Surrogate-model predictions

1. monoclinic IGZO in No. 10, complex formed by Si at the Zn position and B at the In position (SiZn–BIn), compositionally ordered alloy: surrogate HSE binding energy for EF at midgap (energy cost of separating the pair) 0.35 eV
2. molybdenum, Mo-vacancy-assisted migration of Mo-site Be: ML-estimated r²SCAN migration barrier 1.27 eV
3. hexagonal boron nitride, complex formed by La at the B position and F at the N position (LaB–FN): surrogate HSE binding energy for F_N[−1] + La_B[−1] ⇌ (F_N–La_B)[−2] (energy cost of separating the pair) 3.47 eV
4. 4H-silicon carbide, complex formed by F in an interstitial position and Ru at the Si position (F_i–Ru_Si): surrogate HSE (remark: shallow levels aren't counted) Ec − ε(−2/−1) 0.38 eV
5. alpha-Al2O3 in R-3c, vacancy of O next to interstitial Cu: estimated HSE (remark: shallow levels aren't counted) Ec − ε(0/+1) 1.38 eV
6. rhombohedral LaAlO3 in R-3c, Lu on La's site next to Si on La's site: ML-estimated HSE (remark: shallow levels aren't counted) ε(−1/+1) − Ev 4.63 eV
7. monoclinic ordered Hf0.5Zr0.5O2 in No. 7, complex formed by H in an interstitial position and Li at the Zr position (H_i–Li_Zr), compositionally ordered alloy: ML-HSE (remark: shallow levels aren't counted) ε(−2/0) − Ev 1.45 eV
8. zinc telluride, complex formed by As at the Zn position and Ag at the Zn position (AsZn–AgZn): ML-predicted HSE (remark: shallow levels aren't counted) ε(0/+1) − Ev 0.01 eV
9. monoclinic HfO2 in P21/c, P on Hf's site next to Si on O's site: ML-HSE (remark: shallow levels aren't counted) ε(−3/−1) − Ev 4.85 eV
10. cubic yttrium oxide, complex formed by Cu in an interstitial position and Hf at the Y position (Cu_i–Hf_Y): surrogate HSE binding energy for Hf_Y[+1] + Cu_i[+2] ⇌ (Hf_Y–Cu_i)[+3] (energy cost of separating the pair) -0.33 eV
11. monoclinic zirconia in No. 14, complex formed by N in an interstitial position and Sc at the Zr position (N_i–Sc_Zr): estimated HSE (remark: shallow levels aren't counted) Ec − ε(0/+1) 2.96 eV
12. bixbyite indium oxide in No. 206, complex formed by P at the In position and Ge at the In position (PIn–GeIn): ML-predicted HSE binding energy for Ge_In[+1] + P_In[+2] ⇌ (Ge_In–P_In)[+3] (energy cost of separating the pair) -0.09 eV
13. zinc-blende GaP in F-43m, B on Ga's site next to interstitial Fe: ML-HSE binding energy for B_Ga[0] + Fe_i[+1] ⇌ (B_Ga–Fe_i)[+1] (energy cost of separating the pair) 0.24 eV
14. gallium nitride, complex formed by Se at the N position and In at the Ga position (SeN–InGa): ML-estimated HSE binding energy for neutral defects (energy cost of separating the pair) -0.19 eV
15. zinc blende Si0.5Ge0.5 in No. 216, complex formed by Ni in an interstitial position and Sc at the Ge position (Ni_i–Sc_Ge), compositionally ordered alloy: ML-HSE (remark: shallow levels aren't counted) ε(0/+1) − Ev 0.08 eV
16. hexagonal La2O3 in P-3m1, P on La's site next to Si on La's site: ML-predicted HSE binding energy for EF at midgap (energy cost of separating the pair) 0.55 eV
17. zircon-type hafnium silicate, O-vacancy-assisted migration of O-site N, q=0: ML-r²SCAN migration barrier 3.28 eV
18. ceria (cerium(IV) oxide) in Fm-3m, cubic, pair made of tin at the cerium position and manganese at the cerium position: estimated HSE (remark: shallow levels aren't counted) ε(−2/−1) − Ev 2.46 eV
19. indium phosphide, complex formed by a vacant In site and Cl at the P position (VIn–ClP): ML-HSE (remark: shallow levels aren't counted) ε(−1/0) − Ev 0.47 eV
20. aluminum nitride, complex formed by B at the Al position and As at the Al position (BAl–AsAl): estimated HSE (remark: shallow levels aren't counted) ε(−2/0) − Ev 4.9 eV
21. α-quartz SiO2 in P3221, interstitial Cr next to interstitial Cu: ML-predicted HSE binding energy for Cr_i[+2] + Cu_i[+1] ⇌ (Cr_i–Cu_i)[+3] (energy cost of separating the pair) -1.53 eV
22. β-silicon nitride, complex formed by Ti at the Si position and In at the Si position (TiSi–InSi): surrogate HSE binding energy for EF at the CBM (energy cost of separating the pair) -0.99 eV
23. cubic Sc2O3 in Ia-3, Na on Sc's site next to interstitial Cr: estimated HSE (remark: shallow levels aren't counted) ε(−1/0) − Ev 3.63 eV
24. zinc oxide, complex formed by Te at the O position and C at the O position (TeO–CO): ML-predicted HSE binding energy for C_O[0] + Te_O[0] ⇌ (C_O–Te_O)[0] (energy cost of separating the pair) 0.75 eV